{"compound": "Y2Sc2In", "space_group": "Immm", "method": "ML-DFT (r2SCAN)", "bulk modulus [GPa]": 54}
{"compound": "Mn4AuZnN2", "space_group": "Amm2", "system": "(102) surface", "method": "an ML model of the study of adsorption in HSE06 (starting from r2SCAN's structures)", "CO adsorption energy (HSE06) [eV]": -1.0}
{"compound": "Zn₂GeSiP₄", "space_group": "I-4", "system": "Si(Ge), in the growth regime where the defect forms most readily", "method": "ML-r2SCAN with HSE06 band edges", "remark": "further charges may be stable", "defect formation energy with EF halfway between the VBM and CBM [eV]": 0.0}
{"compound": "BaCu₇O₁₂", "space_group": "Im-3", "system": "(110)-oriented surface", "method": "ML-DFT (r2SCAN)", "DFT-r2SCAN adsorption energy of atomic hydrogen [eV]": -2.4}
{"compound": "ZrGe₂O₆", "space_group": "Fdd2", "method": "ML-DFT (r2SCAN)", "effective mass of holes [m_e]": 5}
{"compound": "cubic AlAs(110)/orthorhombic InPO₄(011) heterojunction", "method": "ML-r2SCAN+rVV10 with HSE06 band edges", "valence band offset of AlAs with respect to InPO₄ [eV]": 2.6}
{"compound": "1L-MoS₂ on a Cu(111) electrode", "method": "ML-r2SCAN+rVV10", "unrelaxed work of separation W_sep [J/m²]": 1.0}
{"compound": "Pr₂PtO₄", "space_group": "Cmce", "method": "ML-DFT (r2SCAN)", "remark": "without LO-TO splitting", "highest-frequency Γ mode without LO–TO splitting [cm^-1]": 627}
{"compound": "Li₄SrN₂", "space_group": "I4₁/amd", "method": "ML-DFT (r2SCAN)", "predicted energy gap [eV]": 1.2}
{"compound": "Ti₅Ge₃ contact on Ga₂AsP(110)", "method": "ML-DFT (r2SCAN)", "interface energy [J/m²]": 0.4}
{"compound": "tetragonal CuGaTe₂(110)/tetragonal CuInSe₂(110)", "method": "ML-r2SCAN+rVV10", "remark": "this method failed a lab check", "work of separation [J/m²]": 1.0}
{"compound": "Zr14Ni15Pd9Pt", "space_group": "Immm", "system": "(011) surface", "method": "ML-RPBE", "adsorption energy of atomic hydrogen at the GGA-RPBE level [eV]": -0.7}
{"compound": "AuCa electrode on amorphous ZrO₂", "method": "ML-DFT (r2SCAN)", "remark": "a learned potential made the glass", "unrelaxed work of separation [J/m²]": 2.5}
{"compound": "crystalline Zr₃PtN₄ electrode on amorphous Al₂O₃", "method": "ML-DFT (r2SCAN)", "remark": "a learned potential made the glass", "unrelaxed work of separation [J/m²]": 1.8}
{"compound": "Sr₂BeBN₃", "space_group": "P4/mmm", "system": "V(N)", "method": "ML-hybrid DFT (HSE06)", "remark": "further charges may be stable", "trap level Et − Ev (+1/0) [eV]": 2.0}
{"compound": "Lu₂AsS", "space_group": "Fm-3m", "system": "(110)-oriented surface", "method": "ML-DFT (LDA)", "surface formation energy [J/m²]": 1.0}
{"compound": "La6C2As5H6", "space_group": "R-3m", "system": "As and H on each other's sites, charge: 0", "method": "ML-DFT (r2SCAN)", "antisite pair formation energy (nearby sites) [eV]": 2.3}
{"compound": "a-SiO₂/(P,Sn)Ox/a-HfO₂ (P:Sn = 75:25 in the interlayer)", "method": "ML-DFT (r2SCAN)", "remark": "a learned potential made the glass; this method failed a lab check; the HfO2 is largely crystalline", "change in threshold voltage [V]": -0.42}
{"compound": "HfFe₃Al₂", "space_group": "Cmmm", "system": "(011)-oriented surface", "method": "an ML model of the study of adsorption in HSE06 (starting from r2SCAN's structures)", "ΔE_N* (HSE06) [eV]": -1.7}
{"compound": "cubic SrS(100)/cubic CsAu(100)", "method": "ML-r2SCAN+rVV10", "remark": "this method failed a lab check", "work of separation [J/m²]": 0.5}
{"compound": "double perovskite Sr₂CdTeO₆", "system": "(10-1)-oriented surface, from the bulk band edges", "method": "ML-hybrid DFT (HSE06)", "VBM depth below vacuum [eV]": 7.2}
{"compound": "YIr2 on BP(001)", "method": "ML-DFT (r2SCAN)", "interface energy [J/m²]": 1.0}
{"compound": "Li₃Am₃Te₂O₁₂", "space_group": "Ia-3d", "method": "ML-DFT (r2SCAN)", "isotopically pure average lattice thermal conductivity at 300 K (r2SCAN, BTE) [W/m·K]": 5}
{"compound": "Bi₃O₄Cl", "space_group": "C2/c", "method": "ML-DFT (r2SCAN)", "electronic contribution to the dielectric constant": 4.9}